Source of all values: a machine-learned model estimating the named method's output, not calculations or measurements. Some random noise has been added.

Next is a pair made of substitutional H on the N site and substitutional Mn on the Al site in wurtzite AlN, where surrogate HSE puts the binding energy E_b for neutral pair from neutral constituents (energy cost of separating the pair) at 1.2 eV.
Note on Al on Si's site next to Al on Si's site in diamond cubic Si (Fd-3m): binding energy (positive if they attract) (between neutral defects) with surrogate HSE is 0.5 eV.
For a single C interstitial at the buried interface of Au$_2$Ga-covered Si(110) (remark: an idealized interface), we find the surrogate r²SCAN interface segregation energy (lowest-energy interface site minus semiconductor bulk site) to be about -0.8 eV.
The surrogate r²SCAN number for the segregation energy (best interface site versus semiconductor bulk, negative values favour pile-up) of one Mn atom in an interstitial position at an interface site in the VH$_2$/Si(001) stack (remark: an idealized interface) is -2.60 eV.
